Estimated by a model fitted to DFT

| formula | theory | remark | work of separation [J/m²] |
|---|---|---|---|
| orthorhombic CuSe2(010)/cubic KCl(100) interface | surrogate r2SCAN+rVV10 | this method failed a lab check: work of separation | 0.2 |